Machine-learning estimates, not calculations

ML-predicted r2SCAN+rVV10 gives I-42m NiSi3P4(100) on Pbcm TlF(100) a work of separation (WoS) of 0.28 J/m².
ML-predicted r2SCAN+rVV10 predicts that Pnma PtSi(100) on F-43m SiC(111)B (remark: this method failed a lab check: work of separation) has a work of separation (WoS) of 3.45 J/m².
ML-predicted r2SCAN+rVV10 predicts that I4/mmm WSi2(001) on P4/mmm MnIr(112) has a work of separation (WoS) of 4.11 J/m².
ML-predicted r2SCAN+rVV10 gives potassium bromide (110) [Fm-3m] deposited on InGaSb<sub>2</sub>(001) [P-4m2] [zincblende (100)] a work of separation (WoS) of 0.44 J/m².
ML-predicted r2SCAN+rVV10 predicts that cadmium selenide (11-20) [P6<sub>3</sub>mc] deposited on magnesium pyrovanadate (001) [P-1] has a work of separation (WoS) of 0.35 J/m².
ML-predicted r2SCAN+rVV10 predicts that cerium(001)/magnesium fluoride (100) (rutile structure) (remark: this method failed a lab check: a work of adhesion's change between two substrates) has an interfacial cleavage energy of 0.59 J/m².
ML-predicted r2SCAN+rVV10 gives gold(100) [Fm-3m] deposited on rhodium silicide (100) [P2<sub>1</sub>3] a work of separation (WoS) of 2.5 J/m².
ML-predicted r2SCAN+rVV10 gives lithium(110)/boron nitride (0001) (layered boron nitride structure) (remark: this method failed its lab check) an interfacial cleavage energy of 0.2 J/m².
ML-predicted r2SCAN+rVV10 predicts that SrNb<sub>4</sub>O<sub>6</sub>(001) [P4/mmm] deposited on barium titanate (110) [P4mm] (remark: this method failed a lab check: work of separation) has a work of separation (WoS) of 1.29 J/m².
ML-predicted r2SCAN+rVV10 gives lithium sulfide (111) [Fm-3m] deposited on potassium tetrachloropalladate(II) (100) [P4/mmm] a work of separation (WoS) of 0.32 J/m².
ML-predicted r2SCAN+rVV10 predicts that MgAu(111) [Pm-3m] deposited on titanium monoxide (20-1) [C2/m] has a work of separation (WoS) of 1.98 J/m².
ML-predicted r2SCAN+rVV10 gives holmium monotelluride (100) [Fm-3m] deposited on titanium(III) oxide (0001) [R-3c] a work of separation (WoS) of 1.6 J/m².
ML-predicted r2SCAN+rVV10 predicts that CuAu(110) [P4/mmm] deposited on SrPd<sub>5</sub>(10-10) [P6/mmm] has a work of separation (WoS) of 2.92 J/m².
ML-predicted r2SCAN+rVV10 gives I41/amd Mo2N(001) on I4/mmm Gd2BiO2(001) a work of separation (WoS) of 2.67 J/m².
ML-predicted r2SCAN+rVV10 gives Ti<sub>8</sub>C<sub>5</sub>(01-12) [R-3m] deposited on titanium hydride (112) [I4/mmm] a work of separation (WoS) of 3.1 J/m².
ML-predicted r2SCAN+rVV10 gives P2/c Lu2WO6(100) on F-43m BN(110) a work of separation (WoS) of 0.96 J/m².
ML-predicted r2SCAN+rVV10 gives RuAl<sub>2</sub>(001) [Fddd] deposited on tin monosulfide (100) [Pnma] a work of separation (WoS) of 1.07 J/m².
ML-predicted r2SCAN+rVV10 predicts that aluminum(111) [Fm-3m] deposited on thorium monoselenide (100) [Fm-3m] has a work of separation (WoS) of 1.43 J/m².
ML-predicted r2SCAN+rVV10 predicts that molybdenum(111) [Im-3m] deposited on Hf<sub>5</sub>Te<sub>4</sub>(110) [I4/m] has a work of separation (WoS) of 2.18 J/m².
ML-predicted r2SCAN+rVV10 predicts that titanium disilicide (111) [Fddd] deposited on calcium hexafluoroplatinate (01-12) [R-3] (remark: this method failed a lab check: work of separation) has a work of separation (WoS) of 0.85 J/m².
ML-predicted r2SCAN+rVV10 gives gallium arsenide (111)B [F-43m] deposited on barium trisulfide (100) [P-42<sub>1</sub>m] a work of separation (WoS) of 1.26 J/m².
ML-predicted r2SCAN+rVV10 gives P42/nmc Nb4O5(100) on Pm-3m CoAl(110) a work of separation (WoS) of 3.4 J/m².
ML-predicted r2SCAN+rVV10 predicts that carbon(0001) [P6<sub>3</sub>/mmc] deposited on praseodymium dihydride (111) [Fm-3m] has a work of separation (WoS) of 0.71 J/m².
ML-predicted r2SCAN+rVV10 predicts that potassium(110)/osmium diboride (110) (ruthenium diboride structure) (remark: this method has passed no lab check, and failed one on pairs that react) has an interfacial cleavage energy of 1.4 J/m².